Estimates for ideal, clean interfaces

{"compound": "CsCl-type HoMg(110) deposited on trigonal MgI2(0001)", "method": "surrogate r2SCAN+rVV10", "remark": "this method failed a lab check: work of separation", "work of separation per unit area [J/m2]": 0.4}
{"compound": "tetragonal Mo2N(001) deposited on tetragonal MgF2(100)", "method": "surrogate r2SCAN+rVV10", "remark": "this method failed a lab check: work of separation", "work of separation per unit area [J/m2]": 0.94}
{"compound": "face-centered cubic Pb(100) deposited on cubic Mo3Ge(100)", "method": "surrogate r2SCAN+rVV10", "work of separation per unit area [J/m2]": 2.38}
{"compound": "pyrite-type PdAs2(100) deposited on orthorhombic Sr2Nb2O7(010)", "method": "surrogate r2SCAN+rVV10", "remark": "this method failed a lab check: work of separation", "work of separation per unit area [J/m2]": 0.41}
{"compound": "Ir(111) in contact with Sn-terminated SrSnO3(010)", "method": "surrogate r2SCAN+rVV10", "remark": "this method failed a lab check: a work of adhesion's change between two substrates", "interface separation energy [J/m2]": 2.13}
{"compound": "monoclinic Ni5Ge3(100) deposited on cubic ScPtSb(100)", "method": "surrogate r2SCAN+rVV10", "remark": "this method failed a lab check: work of separation", "work of separation per unit area [J/m2]": 2.65}
{"compound": "hexagonal close-packed Os(10-11) deposited on face-centered cubic Al(111)", "method": "surrogate r2SCAN+rVV10", "work of separation per unit area [J/m2]": 5.25}
{"compound": "pyrite CuS2(100) deposited on tetragonal Sr3Ti2O7(001)", "method": "surrogate r2SCAN+rVV10", "remark": "this method failed a lab check: work of separation", "work of separation per unit area [J/m2]": 0.57}
{"compound": "Sb(0001) in contact with Mg-terminated KMgF3(001)", "method": "surrogate r2SCAN+rVV10", "remark": "this method failed a lab check: a work of adhesion's change between two substrates", "interface separation energy [J/m2]": 0.22}
{"compound": "I4/m Nb5Se4(100) on Pnma Cr3C(001)", "method": "surrogate r2SCAN+rVV10", "work of separation per unit area [J/m2]": 2.17}
{"compound": "Fddd TiSi2(001) on I4/mcm Ni2B(101)", "method": "surrogate r2SCAN+rVV10", "work of separation per unit area [J/m2]": 3.94}
{"compound": "pyrite-type PdAs2(100) deposited on cubic GaSb(100)", "method": "surrogate r2SCAN+rVV10", "remark": "this method failed a lab check: work of separation", "work of separation per unit area [J/m2]": 1.24}
{"compound": "cubic LaH2(111) deposited on rhombohedral KLaTe2(10-14)", "method": "surrogate r2SCAN+rVV10", "remark": "this method failed a lab check: work of separation", "work of separation per unit area [J/m2]": 0.79}
{"compound": "C11b TaNi2(112) deposited on high-temperature BaSiO3(001)", "method": "surrogate r2SCAN+rVV10", "remark": "this method failed a lab check: work of separation", "work of separation per unit area [J/m2]": 1.84}
{"compound": "L12 ScRh3(100) deposited on tetragonal SrMoO4(101)", "method": "surrogate r2SCAN+rVV10", "remark": "this method failed a lab check: work of separation", "work of separation per unit area [J/m2]": 0.99}
{"compound": "tetragonal Sn(100) deposited on cubic HfN(100)", "method": "surrogate r2SCAN+rVV10", "work of separation per unit area [J/m2]": 1.63}